Estimated by a model fitted to DFT

Calculations on orthorhombic ZrPtGe (001) deposited on hexagonal Ti2AlC (0001) with ML-r2SCAN+rVV10 yield a work of separation of 4.3 J/m².

With ML-r2SCAN+rVV10, we obtain for cubic LaRh2 (111) deposited on monoclinic MnPS3 (001) (remark: this method failed a lab check: work of separation) a work of separation of 1.6 J/m².

With ML-r2SCAN+rVV10, we obtain for tetragonal CoGa3 (001) deposited on cubic YSe (100) a work of separation of 1.8 J/m².

Calculations on hexagonal Ti3Al (0001) deposited on cubic FeNi3 (110) with ML-r2SCAN+rVV10 yield a work of separation of 5.1 J/m².

With ML-r2SCAN+rVV10, we obtain for Pnma NdBO3(101) on F-43m BeS(100) a work of separation of 1.5 J/m².

With ML-r2SCAN+rVV10, we obtain for cubic Ir2P (100) deposited on tetragonal Zr3Te (110) a work of separation of 6.2 J/m².

With ML-r2SCAN+rVV10, we obtain for P4/mmm TaRu(101) on Fm-3m KH(100) (remark: this method failed a lab check: work of separation) a work of separation of 1.1 J/m².

Calculations on P6/mmm TaB2(10-12) on Fm-3m RbI(110) with ML-r2SCAN+rVV10 (remark: this method failed a lab check: work of separation) yield a work of separation of 0.7 J/m².

Calculations on hexagonal Ti3Al (0001) deposited on cubic Na2Te (110) with ML-r2SCAN+rVV10 (remark: this method failed a lab check: work of separation) yield a work of separation of 1.1 J/m².

Calculations on I4/mcm Hf2Si(001) on Fm-3m NaI(110) with ML-r2SCAN+rVV10 (remark: this method failed a lab check: work of separation) yield a work of separation of 0.8 J/m².

With ML-r2SCAN+rVV10, we obtain for cubic V3Ge (100) deposited on tetragonal LuVO4 (110) (remark: this method failed a lab check: work of separation) a work of separation of 2 J/m².

With ML-r2SCAN+rVV10, we obtain for rhombohedral Al2O3 (0001) deposited on orthorhombic LaYO3 (001) a work of separation of 2.1 J/m².

With ML-r2SCAN+rVV10, we obtain for P63/mmc V2AlC(10-10) on Pm-3n Cr3Si(100) a work of separation of 3.1 J/m².

Calculations on rhombohedral Ba2PCl (10-14) deposited on tetragonal AuBr (001) with ML-r2SCAN+rVV10 yield a work of separation of 0.4 J/m².

Calculations on cubic Cr3Si (100) deposited on cubic ScNiSb (100) with ML-r2SCAN+rVV10 (remark: this method failed a lab check: work of separation) yield a work of separation of 3.3 J/m².

Calculations on hexagonal Ti3Se4 (10-10) deposited on orthorhombic Al2TiO5 (010) with ML-r2SCAN+rVV10 (remark: this method failed a lab check: work of separation) yield a work of separation of 1.4 J/m².

Calculations on cubic MgAu (100) deposited on hexagonal Hf (0001) with ML-r2SCAN+rVV10 yield a work of separation of 3.4 J/m².

With ML-r2SCAN+rVV10, we obtain for Pm-3m TmAu(110) on P4132 Nb3Al2C(110) a work of separation of 3 J/m².

Calculations on hexagonal Ni3N (11-21) deposited on orthorhombic Ni2Ge (100) with ML-r2SCAN+rVV10 yield a work of separation of 3.2 J/m².

Calculations on hexagonal Ti2InN (0001) deposited on rhombohedral Al2O3 (11-23) with ML-r2SCAN+rVV10 (remark: this method failed a lab check: work of separation) yield a work of separation of 2.5 J/m².

With ML-r2SCAN+rVV10, we obtain for cubic PtAl (111) deposited on hexagonal MoTe2 (0001) (remark: this method failed a lab check: work of separation) a work of separation of 1.2 J/m².

Calculations on hexagonal CdS (0001)A deposited on cubic GaAs (111)B with ML-r2SCAN+rVV10 yield a work of separation of 1.5 J/m².

With ML-r2SCAN+rVV10, we obtain for the Ca (001)–MoSi2 (101) interface (remark: this method has passed no lab check, and failed one on pairs that react) a work of separation of 2.2 J/m².

With ML-r2SCAN+rVV10, we obtain for P-6m2 MoP(10-10) on P4/mcc NbTe4(111) a work of separation of 0.9 J/m².

Calculations on W (110) (Im-3m) deposited on hexagonal TlInS2 (0001) with ML-r2SCAN+rVV10 (remark: this method failed a lab check: work of separation) yield a work of separation of 0.8 J/m².

Calculations on Pm-3m RuAl(100) on Cmc21 Rb2S3(010) with ML-r2SCAN+rVV10 (remark: this method failed a lab check: work of separation) yield a work of separation of 3.4 J/m².

Calculations on cubic NbIr3 (110) deposited on cubic TmIn3 (100) with ML-r2SCAN+rVV10 yield a work of separation of 4 J/m².

With ML-r2SCAN+rVV10, we obtain for cubic TaN (100) deposited on cubic ErSb (100) a work of separation of 1.6 J/m².

Calculations on cubic LaSb (100) deposited on monoclinic HfS3 (001) with ML-r2SCAN+rVV10 (remark: this method failed a lab check: work of separation) yield a work of separation of 0.5 J/m².

Calculations on monoclinic InNbO4 (010) deposited on rhombohedral Ge4As2Te7 (0001) with ML-r2SCAN+rVV10 yield a work of separation of 0.4 J/m².

With ML-r2SCAN+rVV10, we obtain for cubic LaRu2 (111) deposited on cubic PbTe (111) (remark: this method failed a lab check: work of separation) a work of separation of 2.2 J/m².

Calculations on Fm-3m ZrN(100) on I4/mcm CsN3(100) with ML-r2SCAN+rVV10 (remark: this method failed a lab check: work of separation) yield a work of separation of 1.1 J/m².